Estimates, from a fitted model

Columns: ML-estimated melting point [kelvin]; ML-estimated total thermal conductivity [W/(m K)]; ML-estimated hardness [GPa]
CuSmP2Se6, 1067, 1.82, 2.10
BaVTe3, 1312, 0.50, 1.70
CsCu, 566, 4.07, 0.62
Ta2W, 3166, 48.6, 4.32
RbAg2Cl3, 621, 0.270, 0.259
GeSi2, 1460, 75, 9.3
Zn3MoS2O10, 1029, 1.83, 3.92
Zn3Ge4PbO12, 1358, 2.01, 6.7
Sc2Pt3, 2038, 24.6, 5.4
YAu2, 1808, 55, 1.79
GaSF, 1098, 4.15, 3.50
KZnBr3, 618, 0.58, 0.485
K2Eu2MgPb5O15, 1430, 2.16, 5.4
CsInO2, 1597, 3.02, 3.28
Cs2Pb3Hg2Br18, 586, 0.263, 0.58
Sn0.997Se0.96Ge0.04, 981, 1.28, 0.74
Ca0.8Sr0.2F2, 1532, 4.26, 1.90
NaN, 727, 8.9, 1.48
NdSc [Im-3m], 1335, 11.5, 0.67
K2GeTeS2, 885, 0.89, 1.28
Pd2ClSb [I4/mmm], 934, 17.8, 1.67
NdLaO3, 2478, 2.18, 6.0
TbBiO3, 1698, 1.43, 5.3
Zn2Re3N3F16, 654, 1.54, 2.44